Compound	Functional	Estimated first layer's gap [eV]
Mg0.25Zn0.75O/Al0.5Ga0.5N on GaN(0001)	ML-HSE06+SOC	3.05